Surrogate-model predictions

Within estimated r2SCAN+rVV10, Ru (0001) bonded to Al-terminated 211 MAX-structured Ta2AlC (0001) (remark: this method has passed no lab check, and failed one on pairs that react) is found to have an interfacial work of separation of 4.7 J/m².